Surrogate-model predictions

{"formula": "Os (0001)/SrO-terminated SrTiO3 (001)", "xc": "surrogate r²SCAN+rVV10", "remark": "this method failed a lab check: a work of adhesion's change between two substrates", "W_sep [J m-2]": 0.78}
{"formula": "Pm-3m YB6(110) on Pnma Cr3C2(100)", "xc": "surrogate r²SCAN+rVV10", "W_sep [J m-2]": 4.04}
{"formula": "PtTe2 (0001)/YSF (0001) interface", "xc": "surrogate r²SCAN+rVV10", "remark": "this method failed a lab check: work of separation", "W_sep [J m-2]": 0.38}
{"formula": "KInTe2 (110)/SrCuAs (10-12) interface", "xc": "surrogate r²SCAN+rVV10", "W_sep [J m-2]": 0.96}